Learned estimates of DFT results for known or invented materials

AlGa$_3$La$_2$As$_6$ [P2$_1$] | ML-DFT-HSE06 | predicted lowest direct bandgap: 1.02 eV